# Output of a DFT surrogate for real and hypothetical materials (not simulated directly)

Gd₈Lu₇ScO₂₄ in P1̄, No. 2, temperature: 300 by ML-DFT (r2SCAN) => mean lattice thermal conductivity with one isotope of each element at 300 K by the Boltzmann equation in r2SCAN 4.3 W/(m K)
Ce₆Ag₂Ge₂S₇O₇ in P4̄, No. 81, at 300 K by ML-DFT (r2SCAN) => isotopically pure lattice thermal conductivity 1.32 W/(m K)
RbKPb₂As₂ in P3m1, No. 156, temperature: 300 by ML-r²SCAN+rVV10 => mean lattice thermal conductivity with one isotope of each element at 300 K by the Boltzmann equation in r2SCAN 1.51 W/(m K)
LaY₃Te₆ in C2/m, No. 12, temperature: 300 by ML-DFT (r2SCAN) => mean lattice thermal conductivity with one isotope of each element at 300 K by the Boltzmann equation in r2SCAN 2.59 W/(m K)
Na₂ZrO₃ in Fddd, No. 70, at 300 K by ML-DFT (r2SCAN) => isotopically pure lattice thermal conductivity 5.0 W/(m K)
RbK₂AuO₃ in Pmmn, No. 59, at 300 K by ML-DFT (r2SCAN) => isotopically pure lattice thermal conductivity 2.06 W/(m K)
CdZn₂Te₃ in Cc, No. 9 by ML-DFT (r2SCAN) => mean lattice thermal conductivity with one isotope of each element at 300 K by the Boltzmann equation in r2SCAN 6.2 W/(m K)
YZrO₂N in Pna2₁, No. 33 by ML-DFT (r2SCAN) => mean lattice thermal conductivity with one isotope of each element at 300 K by the Boltzmann equation in r2SCAN 6.6 W/(m K)